Estimates, from a fitted model

ML-estimated Debye temperature [K]:
B8 Nb7 Ru3, 630
YbMn4Ag, 280
Cu6 La1 P7 Sr3, 340
Ge1 Sc1 Sr1, 300
Ga9 Ge8 Zn7, 290
HfRuGe, 350
trigonal Hf2 Nb1 S3 (P-3m1), 340
La0.95Tb0.05FePO, 360